Within ML-r2SCAN+rVV10, Ca5TeS4 [No. 87] (at 300 K) is found to have a lattice thermal diffusivity of 4.1 mm²/s.
Within ML-r2SCAN+rVV10 shifted to the HSE06 gap, C3H5KN4O3Se [No. 14] is found to have a refractive index at 589 nm of 1.74.